Surrogate-model predictions

Formula & Space group & System & Theory & Remark & Result \\
\hline
diamond-cubic Ge & - & single Zn atom replacing Ge adjacent to Sn at a site normally held by Ge & ML-estimated HSE06 & shallow levels aren't counted & position of the -1/-2 level above the VBM 0.18 eV \\
c-In2O3 & - & first-neighbour pair formed by the W_In substitutional defect and the Na interstitial & estimated HSE06 & shallow levels aren't counted & transition level above valence band (+4/+3) 2.23 eV \\
α-Al2O3 & R-3c & first-neighbour pair formed by an extra Be atom between lattice sites and the In_Al substitutional defect & ML-predicted HSE06 & shallow levels aren't counted & transition level above valence band (+2/0) 5.6 eV \\
rhombohedral LaAlO3 & - & N on O's site next to interstitial Li & ML-HSE06 & shallow levels aren't counted & +2/+1 level, VBM-referenced 1.19 eV \\
zinc-blende GaSb & - & complex of Br at a Sb site and interstitial Ni & ML-HSE06 & shallow levels aren't counted & +2/+1 level relative to the VBM 0.33 eV \\
polar orthorhombic HfO2 & - & Ta_Hf-Cr_i complex & ML-estimated HSE06 & shallow levels aren't counted & location of ε(+5/+4) above the valence band edge 1.22 eV \\
wurtzite GaN & - & single Zn atom replacing Ga and one Na atom in place of a host Ga atom side by side & estimated HSE06 & shallow levels aren't counted & location of ε(-1/-2) above the valence band edge 1.04 eV \\
h-BN & - & single Zr atom replacing B and a single Si atom replacing B side by side & surrogate HSE06 & shallow levels aren't counted & transition level for 0/-1 relative to the VBM 4.34 eV \\